Estimates for ideal, clean interfaces

| crystal | method | remark | work of separation W_sep [J/m^2] |
|---|---|---|---|
| hexagonal Ti₂InN (0001)/TiSi₂ (001) [Fddd] interface | ML-predicted r2SCAN+rVV10 | - | 4.33 |
| β-Mo₂N (001)/orthorhombic FeSe₂ (101) interface | ML-predicted r2SCAN+rVV10 | this method failed a lab check: work of separation | 1.98 |
| P63/mmc Pt2B(0001) on P63/mmc Ru(0001) | ML-predicted r2SCAN+rVV10 | - | 4.42 |
| cubic LaNi₂ (111)/rhombohedral MgAl₂Se₄ (0001) interface | ML-predicted r2SCAN+rVV10 | this method failed a lab check: work of separation | 0.63 |
| hexagonal Zr (101̄0)/cubic NbC (100) interface | ML-predicted r2SCAN+rVV10 | - | 3.63 |
| Hf(0001) on ZrO2(110) (polar orthorhombic hafnia structure) | ML-predicted r2SCAN+rVV10 | this method failed a lab check: a work of adhesion's change between two substrates | 2.41 |
| R-3m KPrO2(0001) on I-42m Ag2BaGeS4(110) | ML-predicted r2SCAN+rVV10 | - | 0.69 |
| orthorhombic MoP₂ (010)/hexagonal Zr (101̄0) interface | ML-predicted r2SCAN+rVV10 | - | 4.91 |
| Cu(001) on VSi2(11−21) (C40 structure) | ML-predicted r2SCAN+rVV10 | this method has passed no lab check, and failed one on pairs that react | 3.09 |
| hexagonal Co (101̄0)/fcc Ag (110) interface | ML-predicted r2SCAN+rVV10 | - | 2.93 |
| Fm-3m Pb(100) on Immm LiC(101) | ML-predicted r2SCAN+rVV10 | this method failed a lab check: work of separation | 0.36 |
| cubic CuI (110)/tetragonal GeO₂ (100) interface | ML-predicted r2SCAN+rVV10 | - | 0.4 |